crystal, symmetry, system, functional, remark, result
P-3m1 MgAl2C2(10-11) on P4/nmm Bi2OS2(001), -, -, ML-r²SCAN+rVV10, -, dipole potential step across the interface -0.54 eV
Hf2CrIr, P4/mmm, -, ML-r²SCAN, -, ε2^inter(0.75 eV) 35.6
ZrNbGa6Ir8, P2/m, -, ML-r²SCAN, -, lowest plasmon excitation energy 20.0 eV
Tl2CeBi2S6, P2/c, -, ML-r²SCAN+rVV10 shifted to the HSE06 gap, -, Δn(λ → ∞) 0.090
Cd5TeS4, I-4, -, ML-r²SCAN+rVV10, -, widest gap in the phonon density of states 52 cm^-1
GeSe2, Fdd2, "nitrogen substituting for germanium (N_Ge), in the growth that favours it most", ML-r²SCAN+rVV10 with HSE06 band edges, further charges may be stable, defect formation energy of the 0 charge state for EF at the valence band edge 2.93 eV
ScPt6In, Fm-3m, -, ML-r²SCAN, -, E_coh per atom 5.87 eV atom⁻¹
La2Ni4HgGe3, P-4m2, -, ML-r²SCAN, -, (ρλ)_max (worst transport axis) 28.0 ×10⁻¹⁶ Ω m²
Ir2CoGa, Fm-3m, -, ML-r²SCAN, -, Fermi velocity vF (rms) 3.42 ×10⁵ m/s
Ta9Co3NiGe, I4/mcm, -, ML-r²SCAN, -, ε2^inter(1.5 eV) 34.6
Sc(PO3)3, R-3, -, ML-r²SCAN+rVV10 shifted to the HSE06 gap, -, Vd 67
CoIn2TeSe3, P1, -, ML-r²SCAN+rVV10, -, widest gap in the phonon density of states 15 cm^-1
Cd3(AlO3)(PO4), Pna2_1, -, ML-r²SCAN shifted to the HSE06 gap, -, Vd 40.6
Li33NbTc11W3, Immm, -, ML-r²SCAN, -, ΔEf with SOC 0.11 eV atom⁻¹
Ce2SnS5, Pbam, -, ML-r²SCAN+rVV10, -, longitudinal wave velocity 4.93 km s⁻¹
Y8P3Te4S, R-3m, -, ML-r²SCAN, -, ε2^inter(1 eV) 7.0